# Machine-learning estimates for known or invented materials (not calculations)

compound & method & remark & work of separation W$_{sep}$ [J/m^2] \\
\hline
Fd-3m Si(100) on P21/m HfSe3(001) & ML-r2SCAN+rVV10 & this method failed a lab check & 0.91 \\
SnO$_{2}$(100) [P4$_{2}$/mnm]/YInO$_{3}$(10$\bar{1}$0) [P6$_{3}$cm] stack & ML-r2SCAN+rVV10 & this method failed a lab check & 1.48 \\
BaGeF$_{6}$(11$\bar{2}$0) [R$\bar{3}$m]/Li$_{2}$Se(110) [Fm$\bar{3}$m] stack & ML-r2SCAN+rVV10 & this method failed a lab check & 0.46 \\
KYS$_{2}$(0001) [R$\bar{3}$m]/BaTiO$_{3}$(100) [Amm2] stack & ML-r2SCAN+rVV10 & this method failed a lab check & 0.52 \\
RuO$_{2}$(110) [P4$_{2}$/mnm]/LaCuO$_{3}$(01$\bar{1}$2) [R$\bar{3}$c] stack & ML-r2SCAN+rVV10 & this method failed a lab check & 2.43 \\
Cr$_{2}$AlC(0001) [P6$_{3}$/mmc]/Cs$_{2}$O(10$\bar{1}$4) [R$\bar{3}$m] stack, fit 3 & ML-r2SCAN+rVV10 & this method failed a lab check & 1.08 \\
P21/c Ba3As14(001) on Pm-3m NbO(100) & ML-r2SCAN+rVV10 & this method failed a lab check & 2.44 \\
LiCl(100) [Fm$\bar{3}$m]/LiC(011) [Immm] stack & ML-r2SCAN+rVV10 & this method failed a lab check & 0.31 \\